Rough figures, taken from calculations and perturbed at random.

Going by approximate r²SCAN (VASP, relaxed), the electron SBH shift for P for Ge in plane 2 (site 2, with 4 Ge as neighbours) at a contact of amorphous Ti0.50Ge0.50 on Ge, sample 1 should be about -0.3 eV.
The unrelaxed work of separation that approximate r2SCAN assigns to largely disordered Pb3Mg/a-Al2O3, interfacial oxygen 2 nm⁻² (remark: a learned potential made the glass) is 2.20 J/m^2.
As for tantalum-vacancy-assisted migration of tantalum-site magnesium in tantalum (Im-3m, cubic, bcc), the Eb (solute–vacancy, positive = attractive) with approximate r2SCAN comes out at 0.2 eV.
The approximate r2SCAN transition level ε(+1/+2) measured from the VBM for O on C's site next to S on C's site in C (Fd-3m) is 0.7 eV.
Approximate r²SCAN+rVV10 with HSE06 band edges CBO (CF − PbI2) for the 2D heterostructure carbon monofluoride/lead iodide: 0.4 eV.
For a system consisting of substitutional Sn on Ge or Si sites at the Si0.5Ge0.5/Si(111) interface (1.95×10¹⁴ per cm²) (remark: the alloy is an ordered stand-in), the approximate r2SCAN E_rel (substitutional, Si atomic layer 3, main interface site = 0) is -0.02 eV.
For the 3D migration energy barrier Em for hydrogen hopping between interstitial positions in indium oxide (Ia-3, cubic, bixbyite, singly positive), the approximate r2SCAN value is 1.1 eV.
Note that the approximate r²SCAN with HSE06 band edges Schottky barrier Φp for PdCoO2 on top of cadmium telluride (001) (remark: this method failed a lab check: a barrier's change between two contacts on one III–V crystal; this method failed a lab check: a barrier's change between two nitrides or other such compounds on Si or Ge) is about 0.18 eV.
Within approximate r2SCAN, the impurity segregation energy (interface minus bulk GaN) for an interstitial hydrogen atom at the interface of In0.25Ga0.75N grown on (0001)-oriented GaN (2.85×10¹⁴ per cm²) comes to -0.64 eV.
Entry for nickel hopping between interstitial positions in boron nitride (F-43m, cubic, zinc-blende, doubly positive, unpaired electrons: 2): approximate HSE06 3D migration energy barrier Em = 1.7 eV.
Density functional theory with approximate HSE06 (Ansatz, on a learned potential's structure, coarse mesh) puts the E_seg per defect for the Σ5(310) Mo GB co-doped with C (interstitial position 1 and compact substitutional position) and O (interstitial position 2) at -2.06 eV.
Modelling H as an interstitial at the interface of In0.5Al0.5P on In0.5Ga0.5P(001) (1.55×10¹⁴ per cm²) with approximate r2SCAN, one finds that the impurity segregation energy (interface minus bulk In0.5Al0.5P) is -0.10 eV.
In approximate HSE06, the energy at the top of the highest solute-atom jump associated with titanium-vacancy-assisted migration of titanium-site hafnium in titanium dioxide (I4_1/amd, tetragonal, anatase, net charge -4) (remark: The r2SCAN search in 216 sites also met a path whose top is at only about 2.3 eV) is about 2.6 eV.
According to approximate r²SCAN (VASP, relaxed, k points: 4, spin orbit: False), the energy change on segregation from the bulk for As for Si in plane 4 (site 1, with 4 Si as neighbours) at a contact of amorphous Pt0.50Si0.50 on Si, sample 3 equals -0.40 eV.
Evaluating the transition level ε(-1/0) measured from the VBM for a Si(Al)-V(N) pair in wurtzite aluminum nitride with approximate HSE06 gives 4.9 eV.
For Zr6FeAl2 on AlGaN2(000-1) (remark: this method failed its lab check), the Schottky barrier Φp expected from approximate r²SCAN with HSE06 band edges is about 3.07 eV.
The approximate HSE06 value of the E_bind (energy cost of separating the pair) for Fermi level at the valence band maximum for a P(Si)-V(Ge) pair in zinc-blende Si0.5Ge0.5 (F-43m, cubic, an ordered alloy) (remark: P_Si–v_Ge(0) can rearrange into a lower defect; P_Si(+1) can rearrange into a lower defect; v_Ge(0) can rearrange into a lower defect) is 0.58 eV.
System: the trigonal platinum diselenide (0001)/orthorhombic zinc orthostannate (001) [spinel (100)] interface (remark: this method failed a lab check: a barrier's change between two metals on one substrate); functional: approximate r²SCAN+rVV10 with HSE06 band edges; Schottky barrier Φp: about 1.6 eV.
